Estimates, from a fitted model

For each compound: ML-estimated band gap [eV]; ML-estimated melting point [K]; ML-estimated enthalpy of formation ΔH_f [eV per atom]; ML-estimated thermal conductivity [W/(m K)]; ML-estimated zero-frequency dielectric constant
CdSe₀.₈₅S₀.₁₅ | 1.75 1500 -0.73 3.81 9.8
Na2Pb2O5 | 2.26 1200 -1.30 2.56 12.8
Sr₂ZnCd₃P₄ | 1.49 1300 -0.73 2.86 18.0
HoHWO5 | 3.85 1400 -2.60 1.82 14.3
NbTlCuS₃ | 1.13 1100 -0.77 0.74 32.1
KNa2SbSe4 | 2.12 820 -0.88 0.78 11.3
Cs₃Rb₃Eu₃Y₂Br₁₈ | 2.86 970 -2.22 0.54 6.4
K₃GeSe₃ | 2.54 970 -1.18 0.92 8.0
KF₀.₉Cl₀.₁ | 9.30 1100 -2.87 3.93 5.4
CrSiSbO6 | 3.10 1800 -2.30 8.2 10.5
Mg₂TiO₃F₂ | 3.96 1700 -3.40 5.0 11.1
BaY₂O₆ | 4.42 1900 -2.93 2.70 14.1
Cs₁.₉₆Rb₀.₀₄TeI₆ (Fm3̄m, #225) | 1.49 840 -0.88 0.466 8.5
HgDy₂Te₄ (Pnma, #62) | 0.81 1400 -1.18 0.77 17.8
CuRe₂O₆ | 0.72 1600 -1.43 12.8 18.7
Pr0.92Lu0.08VO4 (I41/amd) | 3.43 2000 -3.15 6.8 11.6